# A fitted model's guesses for materials that may not exist (not calculations)

* amorphous phosphorus aluminum oxynitride (Al/(P+Al) = 0.41, N/(N+O) = 0.36): ML-r2SCAN+rVV10 (remark: a learned potential made the glass) gravimetric density 2.9 g/cm^3
* amorphous Mo92In8 oxide: ML-r2SCAN+rVV10 (remark: a learned potential made the glass) gravimetric density 4.7 g/cm^3
* amorphous Co51Si36Fe13: ML-r2SCAN (remark: a learned potential made the glass) gravimetric density 7.1 g/cm^3
* amorphous Ge23As10Si13Te54: ML-r2SCAN+rVV10 (remark: a learned potential made the glass) gravimetric density 5.0 g/cm^3
* a-Zr0.47Al0.34Hf0.19O1.83: ML-r2SCAN+rVV10 (remark: a learned potential made the glass) gravimetric density 5.7 g/cm^3
* amorphous yttrium lanthanum hafnium silicon oxynitride (La/(Y+La+Hf+Si) = 0.32, Hf/(Y+La+Hf+Si) = 0.12, Si/(Y+La+Hf+Si) = 0.06, N/(N+O) = 0.5): ML-r2SCAN+rVV10 (remark: a learned potential made the glass) gravimetric density 5.9 g/cm^3
* amorphous La60Ti19Al11Ta10 oxide: ML-r2SCAN+rVV10 (remark: a learned potential made the glass) gravimetric density 5.9 g/cm^3
* amorphous Ga28Ge12Sb4Se56: ML-r2SCAN+rVV10 (remark: a learned potential made the glass) gravimetric density 4.8 g/cm^3
* amorphous silicon lithium boron oxynitride (Li/(Si+Li+B) = 0.18, B/(Si+Li+B) = 0.16, N/(N+O) = 0.59): ML-r2SCAN+rVV10 (remark: a learned potential made the glass) gravimetric density 2.6 g/cm^3
* a-Hf0.51Ti0.25Al0.24O1.88: ML-r2SCAN+rVV10 (remark: a learned potential made the glass) gravimetric density 6.9 g/cm^3
* Zr0.82La0.18 metallic glass: ML-r2SCAN (remark: a learned potential made the glass) gravimetric density 6.5 g/cm^3
* a-Se0.58Sb0.22Ta0.14Zr0.06: ML-r2SCAN+rVV10 (remark: a learned potential made the glass) gravimetric density 6.0 g/cm^3